{"formula": "Ba (110) deposited on M′-fergusonite-type YTaO4 (010)", "xc": "ML-r2SCAN+rVV10 with HSE06 band edges", "electron barrier [eV]": 0.60}
{"formula": "Cs1 K1 S1", "sg": "Pnma, orthorhombic", "case": "K/Cs site exchange, charge: 0", "xc": "ML-r2SCAN+rVV10", "energy to exchange two nearby atoms [eV]": 0.29}
{"formula": "Al1 B1 Co3", "sg": "Pm-3m, cubic", "xc": "ML-r²SCAN", "shear modulus [GPa]": 116}
{"formula": "P63/mmc Ti2InN (0001) deposited on F-43m ZnS (110)", "xc": "ML-r2SCAN+rVV10 with HSE06 band edges", "remark": "this method failed a lab check", "electron barrier [eV]": 0.70}